Machine-learning estimates, not calculations

## Rb$_2$HgO$_2$ (101) [I4/mmm] on Li$_2$CeP$_2$ (0001) [P$\bar{3}$m1]
estimated r²SCAN+rVV10 results
work per unit area to separate the interface into two free surfaces: 0.62 J m-2

## Al$_2$O$_3$ (0001) [R$\bar{3}$c] on Ba$_2$PdF$_6$ (111) [Cmce]
estimated r²SCAN+rVV10 results
work per unit area to separate the interface into two free surfaces: 1.27 J m-2

## YH$_2$ (110) [Fm$\bar{3}$m] on Al$_2$O$_3$ (01$\bar{1}$2) [R$\bar{3}$c]
estimated r²SCAN+rVV10 results
remark: this method failed a lab check: work of separation
work per unit area to separate the interface into two free surfaces: 1.35 J m-2

## MnF$_2$ (100) [P4$_2$/mnm] on Si (110) [Fd$\bar{3}$m]
estimated r²SCAN+rVV10 results
work per unit area to separate the interface into two free surfaces: 1.36 J m-2

## Ir (110) [Fm$\bar{3}$m] on MoS$_2$ (0001) [P6$_3$/mmc]
estimated r²SCAN+rVV10 results
remark: this method failed a lab check: work of separation
work per unit area to separate the interface into two free surfaces: 2.04 J m-2

## LaRh$_2$ (100) [Fd$\bar{3}$m] on Nb$_3$Pt (100) [Pm$\bar{3}$n]
estimated r²SCAN+rVV10 results
work per unit area to separate the interface into two free surfaces: 4.54 J m-2

## Mo$_3$Si (110) [Pm$\bar{3}$n] on SmRh (110) [Pm$\bar{3}$m]
estimated r²SCAN+rVV10 results
work per unit area to separate the interface into two free surfaces: 3.9 J m-2

## V$_3$B$_4$ (001) [Immm] on Y$_2$O$_3$ (110) [Ia$\bar{3}$]
estimated r²SCAN+rVV10 results
remark: this method failed a lab check: work of separation
work per unit area to separate the interface into two free surfaces: 1.84 J m-2

## LaSb (100) [Fm$\bar{3}$m] on W (100) [Im$\bar{3}$m]
estimated r²SCAN+rVV10 results
work per unit area to separate the interface into two free surfaces: 3.24 J m-2

## TaN (11$\bar{2}$0) [P$\bar{6}$2m] on Ca (110) [Fm$\bar{3}$m]
estimated r²SCAN+rVV10 results
work per unit area to separate the interface into two free surfaces: 2.06 J m-2

## Ca$_4$P$_2$O (001) [I4/mmm] on Ag$_2$SiO$_3$ (001) [P2$_1$2$_1$2$_1$]
estimated r²SCAN+rVV10 results
work per unit area to separate the interface into two free surfaces: 1.84 J m-2

## LaScO$_3$ (100) [Pnma] on BaTiO$_3$ (010) [Amm2]
estimated r²SCAN+rVV10 results
work per unit area to separate the interface into two free surfaces: 2.74 J m-2